Rough figures, taken from calculations and perturbed at random.

The approximate r2SCAN result for the energy relative to the main interface site (in place of Ga, in the third atomic layer of GaN) of substitutional Zn on the Al or Ga site at the Al0.25Ga0.75N/GaN(0001) heterointerface (2.85×10¹⁴ cm⁻²) is about -0.01 eV.
Approximate r2SCAN predicts the energy relative to the main interface site (as an interstitial, in the interior of GaAs) for the Al0.5Ga0.5As/GaAs(001) heterojunction with an interfacial Cu interstitial (1.56×10¹⁴ cm⁻²) to be 0.21 eV.
The energy relative to the main interface site (in place of N, in the sixth atomic layer of GaN) obtained with approximate r2SCAN for P in place of N at the interface of In0.25Ga0.75N on GaN(0001) (2.85×10¹⁴ per cm²) is 0.3 eV.
In the approximate HSE06 description of substitutional B on the Ga or In site at the In0.25Ga0.75As/GaAs(001) heterointerface (1.56×10¹⁴ cm⁻²), the energy relative to the main interface site (in place of Ga, in the second atomic layer of In0.25Ga0.75As) is about 0.0 eV.
We report the approximate HSE06 energy relative to the main interface site (as an interstitial, in the interface) for Cl as an interstitial at the interface of Si on Si0.75Ge0.25(001) (1.66×10¹⁴ per cm²) (remark: the alloy is an ordered stand-in) as about -0.05 eV.
When Cd in place of Al or Ga at the interface of Al0.25Ga0.75N on GaN(0001) (2.85×10¹⁴ per cm²) is treated with approximate r2SCAN, the energy relative to the main interface site (in place of Ga, in the third atomic layer of GaN) is about 0.07 eV.
If approximate r2SCAN is used for Be_Ge or Be_Si at the Si0.5Ge0.5/Si(001) interface (1.69×10¹⁴ cm⁻²) (remark: the alloy is an ordered stand-in), the resulting energy relative to the main interface site (in place of Ge, in the first atomic layer of Si0.5Ge0.5) is 0.2 eV.
Question: For Se in place of Ge or Si at the interface of Si0.75Ge0.25 on Si(001) (1.69×10¹⁴ per cm²) (remark: the alloy is an ordered stand-in), what is the energy relative to the main interface site (in place of Si, in the third atomic layer of Si) in approximate HSE06? Answer: 0.1 eV.
Modelling substitutional Si on the Ga or In site at the In0.5Ga0.5P/GaAs(001) heterointerface (1.56×10¹⁴ cm⁻²) with approximate r2SCAN, one finds that the energy relative to the main interface site (in place of Ga, in the interior of GaAs) is 0.1 eV.
The approximate HSE06 result for the energy relative to the main interface site (in place of Ga, in the second atomic layer of In0.5Ga0.5P) of Mn replacing Al, Ga or In at the interface of In0.5Al0.5P grown on (001) In0.5Ga0.5P (1.55×10¹⁴ cm⁻²) is about 0.00 eV.
